Estimated by a model fitted to DFT

Crystal; Symmetry; System; Functional; Remark; Result
GaN (gallium nitride); -; complex of a hafnium substitutional on gallium and a sodium substitutional on gallium; ML-predicted hybrid DFT (HSE06); shallow levels aren't counted; transition level ε(0/-) measured from the VBM 0.71 eV
sinoite (disilicon dinitride oxide); -; complex of a sodium substitutional on silicon and a titanium substitutional on silicon; ML-hybrid DFT (HSE06); shallow levels aren't counted; transition level ε(-/2-) measured from the VBM 2.71 eV
α-alumina; -; complex of a boron substitutional on aluminum and a manganese substitutional on aluminum; surrogate hybrid DFT (HSE06); -; binding energy (positive means attraction) for neutral pair from neutral constituents 0.48 eV
fluorite calcium fluoride; -; complex of a silicon substitutional on calcium and a chlorine interstitial defect; ML-estimated hybrid DFT (HSE06); shallow levels aren't counted; transition level ε(-/3-) measured from the VBM 8.99 eV
4H-silicon carbide; P6_3mc; complex of an arsenic substitutional on silicon and a sulfur substitutional on carbon; estimated hybrid DFT (HSE06); shallow levels aren't counted; transition level ε(2+/+) measured from the VBM 1.52 eV
c-indium oxide; -; complex of a sulfur substitutional on oxygen and an oxygen interstitial; ML-estimated hybrid DFT (HSE06); -; binding energy (positive means attraction) for S_O⁰ + O_i⁰ -> (S_O–O_i)⁰ 0.95 eV
polar orthorhombic hafnium oxide; Pca2_1; B_i diffusion, singly positive; estimated hybrid DFT (HSE06); -; migration barrier 1.12 eV
CdTe (cadmium telluride); -; complex of a niobium substitutional on cadmium and a strontium substitutional on cadmium; ML-estimated hybrid DFT (HSE06); shallow levels aren't counted; transition level ε(+/0) measured from the VBM 1.4 eV
rutile GeO2; P42/mnm; vacancy of Ge next to interstitial O; estimated hybrid DFT (HSE06); shallow levels aren't counted; transition level ε(+/0) measured from the VBM 1.04 eV
h-boron nitride; -; complex of a strontium substitutional on boron and a tantalum substitutional on boron; ML-hybrid DFT (HSE06); shallow levels aren't counted; transition level ε(+/0) measured from the VBM 3.19 eV
2H-tungsten diselenide; P6_3/mmc; complex of an iron substitutional on tungsten and a chlorine interstitial defect; ML-estimated hybrid DFT (HSE06); shallow levels aren't counted; transition level ε(+/-) measured from the VBM 0.59 eV
AlAs (aluminum arsenide); -; diffusion of aluminum-site rhenium via aluminum vacancies, singly positive; ML-DFT (r2SCAN); -; migration barrier 2.35 eV
SnO2; P42/mnm; C migration by the vacancy mechanism, rutile, on O's site, paired with a vacancy of O, charge -2; estimated DFT (r2SCAN); -; migration barrier 3 eV
rhombohedral lanthanum aluminate; R-3c; complex of a carbon substitutional on oxygen and an antimony substitutional on aluminum; ML-predicted hybrid DFT (HSE06); -; binding energy (positive means attraction) for neutral pair from neutral constituents 3.42 eV
GaSb (gallium antimonide); -; W_i diffusion, net charge 0; ML-DFT (r2SCAN); -; migration barrier 0.93 eV
AlN (aluminum nitride); -; complex of a zirconium substitutional on aluminum and a chromium interstitial defect; ML-estimated hybrid DFT (HSE06); shallow levels aren't counted; transition level ε(2+/+) measured from the VBM 2.89 eV
HfSiO4; I41/amd; interstitial C next to interstitial Na; ML-hybrid DFT (HSE06); -; binding energy (positive means attraction) for C_i⁻ + Na_i⁺ -> (C_i–Na_i)⁰ 1.15 eV
ZrO2; P21/c; Sb migration by the interstitial mechanism, monoclinic, charge +3; surrogate DFT (r2SCAN); -; migration barrier 2.41 eV
anatase titanium dioxide; I4_1/amd; complex of a fluorine substitutional on oxygen and a lithium substitutional on titanium; estimated hybrid DFT (HSE06); shallow levels aren't counted; transition level ε(2+/+) measured from the VBM 0.88 eV
HfZrO4 (HZO); Pc; complex of a barium substitutional on zirconium and an yttrium substitutional on zirconium, chemically ordered alloy; estimated hybrid DFT (HSE06); -; binding energy (positive means attraction) for Ba_Zr⁺ + Y_Zr⁰ -> (Ba_Zr–Y_Zr)⁺ 0.3 eV
zinc-blende SiGe; F-43m; Ga on Ge's site next to S on Ge's site, an ordered alloy; surrogate hybrid DFT (HSE06); -; binding energy (positive means attraction) for E_F at midgap 0.67 eV
InGaZnO4 (IGZO); P2/m; complex of a calcium substitutional on gallium and a hafnium substitutional on gallium, chemically ordered alloy; estimated hybrid DFT (HSE06); -; binding energy (positive means attraction) for neutral pair from neutral constituents 2.98 eV
CuAu-I ordered InGaAs2; P-4m2; complex of a beryllium substitutional on indium and a silicon substitutional on indium, chemically ordered alloy; surrogate hybrid DFT (HSE06); -; binding energy (positive means attraction) for E_F at midgap 0.17 eV
α-quartz silica; P3_221; complex of an yttrium substitutional on silicon and a vacant silicon site; ML-hybrid DFT (HSE06); -; binding energy (positive means attraction) for Y_Si⁰ + Va_Si⁰ -> (Y_Si–Va_Si)⁰ 3.55 eV
monoclinic gallium oxide; -; complex of a chlorine substitutional on oxygen and a selenium substitutional on oxygen; estimated hybrid DFT (HSE06); -; binding energy (positive means attraction) for Cl_O⁺ + Se_O⁰ -> (Cl_O–Se_O)⁺ 0.04 eV
BAs; F-43m; Ta migration by the vacancy mechanism, zinc-blende, on B's site, paired with a vacancy of B, charge -2; ML-estimated DFT (r2SCAN); -; migration barrier 3.56 eV
ZrSiO4 (zirconium silicate); I4_1/amd; complex of a cadmium substitutional on zirconium and a lithium interstitial defect; ML-estimated hybrid DFT (HSE06); shallow levels aren't counted; transition level ε(0/-) measured from the VBM 0.78 eV
C; Fd-3m; Al on C's site next to interstitial vanadium (V, which isn't a vacancy); ML-estimated hybrid DFT (HSE06); -; binding energy (positive means attraction) for E_F at the VBM 2.23 eV
zinc-blende GaAs; F-43m; Si on Ga's site next to Te on As's site; ML-predicted hybrid DFT (HSE06); shallow levels aren't counted; transition level ε(2+/0) measured from the VBM 1.22 eV
TiN; Fm-3m; Co migration by the vacancy mechanism, rock-salt, on N's site, paired with a vacancy of N; ML-DFT (r2SCAN); -; migration barrier 3.57 eV
diamond cubic Si; Fd-3m; Bi on Si's site next to interstitial Cl; ML-estimated hybrid DFT (HSE06); -; binding energy (positive means attraction) for neutral pair from neutral constituents 0.58 eV
zinc-blende ZnS; F-43m; Mo_i diffusion, triply positive; ML-hybrid DFT (HSE06); -; migration barrier 1.46 eV